{"compound": "Y3InN", "space_group": "Pm-3m", "method": "ML-r2SCAN", "reflectance (450 nm) [%]": 49.5}
{"compound": "La2Ag2Zn4B", "space_group": "I4/mmm", "method": "ML-r2SCAN", "reflectance (450 nm) [%]": 55.2}
{"compound": "La4Pt2Ge5", "space_group": "P2/m", "method": "ML-r2SCAN", "reflectance (450 nm) [%]": 46.4}
{"compound": "Y5Ge2Te6Se", "space_group": "C2/m", "method": "ML-r²SCAN+rVV10", "reflectance (450 nm) [%]": 36.1}
{"compound": "Y4SbAs2S", "space_group": "P2/m", "method": "ML-r2SCAN", "reflectance (450 nm) [%]": 32.8}
{"compound": "Zr2GaCu4Pb", "space_group": "I-42m", "method": "ML-r2SCAN", "reflectance (450 nm) [%]": 47.5}
{"compound": "LaYCuAg3", "space_group": "Pmn21", "method": "ML-r2SCAN", "reflectance (450 nm) [%]": 46.5}
{"compound": "CaIr5Al2", "space_group": "P-42_1m", "method": "ML-r2SCAN", "reflectance (450 nm) [%]": 60.3}
{"compound": "InAuSn", "space_group": "Pnma", "method": "ML-r2SCAN", "reflectance (450 nm) [%]": 75.8}
{"compound": "Sc2Fe3Zn", "space_group": "Cmmm", "method": "ML-r2SCAN", "reflectance (450 nm) [%]": 49.2}
{"compound": "Mg35Al14V8Zn5Ir2", "space_group": "I4/mmm", "method": "ML-r2SCAN", "reflectance (450 nm) [%]": 63.7}
{"compound": "HfNbZn6", "space_group": "P4/mmm", "method": "ML-r2SCAN", "reflectance (450 nm) [%]": 41.1}
{"compound": "Sr3Ca2Pt2", "space_group": "C2/m", "method": "ML-r2SCAN", "reflectance (450 nm) [%]": 38.2}
{"compound": "Mg12Ba", "space_group": "I4/mmm", "method": "ML-r2SCAN", "reflectance (450 nm) [%]": 83.1}
{"compound": "MnNiGe", "space_group": "P4/nmm", "method": "ML-r2SCAN", "reflectance (450 nm) [%]": 46.7}
{"compound": "RuPt5Zn6", "space_group": "P2/m", "method": "ML-r2SCAN", "reflectance (450 nm) [%]": 52.5}
{"compound": "MgPdTe", "space_group": "F-43m", "method": "ML-r2SCAN", "reflectance (450 nm) [%]": 38.0}
{"compound": "La2Y3Ga3Sn3Pd6", "space_group": "Pmn2_1", "method": "ML-r2SCAN", "reflectance (450 nm) [%]": 46.5}
{"compound": "Sr2Ag2Au4Al", "space_group": "I4/mmm", "method": "ML-r2SCAN", "reflectance (450 nm) [%]": 61.7}
{"compound": "AgCu3", "space_group": "Pm-3m", "method": "ML-r2SCAN", "reflectance (450 nm) [%]": 58.0}
{"compound": "CoPt5Al6", "space_group": "Cmce", "method": "ML-r2SCAN", "reflectance (450 nm) [%]": 40.1}
{"compound": "LaYPdCu", "space_group": "F-43m", "method": "ML-r2SCAN", "reflectance (450 nm) [%]": 41.2}
{"compound": "Nb2CoP", "space_group": "P2_1/m", "method": "ML-r²SCAN+rVV10", "reflectance (450 nm) [%]": 51.2}
{"compound": "Ca2CuAg7", "space_group": "P-4m2", "method": "ML-r2SCAN", "reflectance (450 nm) [%]": 65.8}